Estimates, from a fitted model

ML-estimated highest zone-centre phonon frequency [cm⁻¹]
Gd2.99Nd0.01Sc1.994Cr0.006Ga3O12: 741
Na0.96Ag0.04ZnF3: 517
K2Ag3Se2: 185
Ca3.32Lu0.68Bi3: 194
Mn2Ga2SiNi3: 312
EuAuGe2: 216
CuS2Cl: 429
Ba0.6La0.4C6: 1647
Ba2CdTe2O7: 725
RbPF6: 849
CaGa2Si2O8: 1041
Cs2NaNi(CN)6: 2229
SrAs2O5: 894
Ge0.9Si0.1O2: 1023
CIP: 1563
LiAg3(CO3)2: 1597
Ni0.3Co0.7Se: 273
In2Cu2Cl6: 310
Ru22O54: 751
Gd6SeAl5: 273
CsCuH3: 1761
Zn0.06Mg1.94SnS4: 396
Na2SmReH12: 1914
KI0.05Cl0.95 (Fm-3m): 155
Rb3Ta3FeSi10O30: 1162
K2ZnC2: 1626
CeFe3(BO3)4: 1318
Mn3H26As2S8O10: 2676
Si0.04Ge0.96O2: 975
Ni4C: 688
DyNiO3: 590
V2Cr9O31 (P-1): 1076